Formula	Theory	Remark	Volumetric mass density [g/cc]
a-As2Ga33Ge26Se39	ML-r2SCAN+rVV10	a learned potential made the glass	4.98
a-Nb2O5-SiO2-GeO2 (32.1 mol% GeO2 and 28.2 mol% Nb2O5, balance SiO2)	ML-r2SCAN+rVV10	a learned potential made the glass	3.42